Estimated by a model fitted to DFT

With estimated HSE06, we obtain for the Ca_Ce-Co_i pair in ceria (CeO2) (space group Fm-3m) (remark: shallow levels aren't counted) a distance of the -1/-2 level below the conduction band of 0.13 eV.
With estimated HSE06, we obtain for the Ni_W-V_Se pair in 2H-WSe2 (space group P63/mmc) (remark: shallow levels aren't counted) a charge transition level (0/-1) below the conduction band minimum of 0.9 eV.
Calculations on the Re_Mg-Ti_Mg complex in MgO (space group Fm-3m) with ML-estimated HSE06 (remark: shallow levels aren't counted) yield a +2/+1 level below the conduction band minimum of 2.35 eV.
Calculations on a complex of Bi replacing a C atom and a Ga_C substitution in 3C-SiC with surrogate HSE06 (remark: shallow levels aren't counted) yield a +1/0 transition level relative to the CBM (downward) of 1.19 eV.
Calculations on Hf on the Be sublattice directly beside the O_Be substitutional defect in wurtzite BeO with ML-estimated HSE06 (remark: shallow levels aren't counted) yield a +4/+3 level below the conduction band minimum of 9.29 eV.
With ML-predicted HSE06, we obtain for a nearest-neighbor pair of substitutional molybdenum on the gallium sublattice and a copper atom occupying a gallium site in β-Ga2O3 (remark: shallow levels aren't counted) a ε(+1/0) measured down from the conduction band edge of 1.92 eV.
With ML-predicted HSE06, we obtain for an extra Fe atom between lattice sites with the Hf_La substitutional defect as its nearest neighbour in hexagonal La2O3 (remark: shallow levels aren't counted) a transition level below conduction band (-1/-3) of 0.1 eV.
With ML-HSE06, we obtain for a complex of As on the In site and a Sb atom occupying an In site in CuAu-I ordered InGaAs2 (space group P-4m2) (an ordered alloy) (remark: shallow levels aren't counted) a transition level below conduction band (+2/0) of 0.02 eV.
With estimated HSE06, we obtain for the Ga_O-Ti_Al pair in alpha-Al2O3 (space group R-3c) (remark: shallow levels aren't counted) a 0/-1 transition level relative to the CBM (downward) of 3.16 eV.
Calculations on the P_Si-K_i pair in quartz (SiO2) (space group P3221) with estimated HSE06 (remark: shallow levels aren't counted) yield a CBM-referenced depth of ε(0/-2) of 0.37 eV.
With surrogate HSE06, we obtain for the Ge-on-Si substitution in the first coordination shell of In substituting for Si in ZrSiO4 (space group I41/amd) (remark: shallow levels aren't counted) a transition level below conduction band (0/-1) of 5.71 eV.
Calculations on a Be interstitial beside Sn in place of one In atom in crystalline InGaZnO4, with Ga and Zn ordered in rows with surrogate HSE06 (remark: shallow levels aren't counted) yield a E_C − ε(+3/+1) of 0.06 eV.
Calculations on an In vacancy beside Mo on the In site in zinc-blende InP with ML-predicted HSE06 (remark: shallow levels aren't counted) yield a CBM-referenced depth of ε(+1/0) of 1.09 eV.
With ML-predicted HSE06, we obtain for the As_Sn-C_O complex in rutile SnO2 (remark: shallow levels aren't counted) a +7/+5 level below the conduction band minimum of 2.69 eV.
With surrogate HSE06, we obtain for a strontium atom occupying a hafnium site beside substitutional beryllium on the hafnium sublattice in monoclinic HfO2 (space group P21/c) (remark: shallow levels aren't counted) a depth of the 0/-1 level below the CBM of 4.37 eV.
With ML-estimated HSE06, we obtain for the C-on-Ti substitution with one W atom in place of a host Ti atom as its nearest neighbour in rutile TiO2 (space group P42/mnm) (remark: shallow levels aren't counted) a E_C − ε(+2/+1) of 0.56 eV.